| crystal | method | remark | density [g/cm³] |
|---|---|---|---|
| amorphous FeNiSi alloy (atomic ratio Fe:Ni:Si = 75:7:18) | ML-r2SCAN | a learned potential made the glass | 7.17 |
| a-In22.4B9.7Zr6.6O61.3 | ML-r²SCAN+rVV10 | a learned potential made the glass | 5.73 |